These calculated values have been blurred a little, so none is exact

GeO2 in P42/mnm, interstitially diffusing He with charge 0, rutile by approximate HSE06 => migration energy (along [0 0 1]) 0.32 eV
zinc-blende GaAs in F-43m, Zn at a site normally held by Ga paired with Se substituting for As at nearest-neighbour distance by approximate HSE06 => binding energy (positive if they attract) (Fermi level at mid-gap) 0.38 eV
crystalline InGaZnO4, with Ga and Zn ordered in rows, Ga_Zn-N_O pair by approximate HSE06 => binding energy in the neutral charge state 1.95 eV
monoclinic ZrO2 in P21/c, fluorine interstitial beside strontium in place of one zirconium atom by approximate HSE06 (remark: Sr_Zr–F_i(0) can rearrange into a lower defect; the host may rearrange around Sr_Zr–F_i(0); Sr_Zr–F_i(-1) can rearrange into a lower defect; the host may rearrange around Sr_Zr–F_i(-1); Sr_Zr–F_i can rearrange into a lower defect) => thermodynamic charge transition level (0/-1) from the valence band 1.31 eV